Rh6SiSe5 (space group C2/m, No. 12) was studied in ML-r²SCAN, where its reflectance (550 nm) equals 52.1 %.
Within ML-r²SCAN, V6Ag2Al (space group Immm, No. 71) is found to have a reflectance (550 nm) of 56.1 %.
Within ML-r²SCAN, ordered Y2ZnSi0.5Sn0.5 (space group P21/m, No. 11) is found to have a reflectance (550 nm) of 43.3 %.
Sc3Zn4Al4 (space group C2/m, No. 12) was studied in ML-r²SCAN, where its reflectance (550 nm) equals 52.7 %.
Within ML-r²SCAN, Sc4InSiN2 (space group P-6m2, No. 187) is found to have a reflectance (550 nm) of 50.4 %.
Within ML-r²SCAN, Ca3Mg21Zn2In6Ag6 (space group P-3m1, No. 164) is found to have a reflectance (550 nm) of 76.0 %.
Ca2La14AlZnCu4 (space group R-3) was studied in ML-r²SCAN, where its reflectance (550 nm) equals 65.2 %.
ZrAu2 (space group Cmcm, No. 63) was studied in ML-r²SCAN, where its reflectance (550 nm) equals 50.1 %.
GaBi12Te5Se4 (space group P2/m, No. 10) was studied in ML-r²SCAN, where its reflectance (550 nm) equals 66.2 %.
Sr2Mg2Cu3Ir3Pd3 (space group R-3m, No. 166) was studied in ML-r²SCAN, where its reflectance (550 nm) equals 57.3 %.
Within ML-r²SCAN, Ir4Zn3Ga (space group Pmma, No. 51) is found to have a reflectance (550 nm) of 43.1 %.
BiV2Mo3N4 (space group Amm2, No. 38) was studied in ML-r²SCAN, where its reflectance (550 nm) equals 53.3 %.
Within ML-r²SCAN, La4Rh2Ag (space group Cc, No. 9) is found to have a reflectance (550 nm) of 49.7 %.
RuMgP (space group P21/c, No. 14) was studied in ML-r²SCAN, where its reflectance (550 nm) equals 46.4 %.
Au2Ti5Zn5 (space group Pmmm, No. 47) was studied in ML-r²SCAN, where its reflectance (550 nm) equals 55.4 %.
K2Ag4ScGe3 (space group P-4m2, No. 115) was studied in ML-r²SCAN, where its reflectance (550 nm) equals 46.4 %.
Within ML-r²SCAN, ZrFeCoGe (space group F-43m) is found to have a reflectance (550 nm) of 45.6 %.
Within ML-r²SCAN, Y5Ni4Pt (space group P4/mmm, No. 123) is found to have a reflectance (550 nm) of 42.0 %.
Y2Cr3Cu4 (space group Fmmm, No. 69) was studied in ML-r²SCAN, where its reflectance (550 nm) equals 54.0 %.
Within ML-r²SCAN, Hf2PtAl3 (space group P63/mmc) is found to have a reflectance (550 nm) of 51.2 %.
Within ML-r²SCAN, Sc6RuIn2 (space group P-62m, No. 189) is found to have a reflectance (550 nm) of 42.4 %.
Within ML-r²SCAN, Sr5Hf6In8Ag6Pd (space group P2/m, No. 10) is found to have a reflectance (550 nm) of 52.5 %.
La2Mg2GaCuAgGe (space group F-43m, No. 216) was studied in ML-r²SCAN, where its reflectance (550 nm) equals 56.0 %.
Ba2PtCu (space group P21/m, No. 11) was studied in ML-r²SCAN, where its reflectance (550 nm) equals 41.5 %.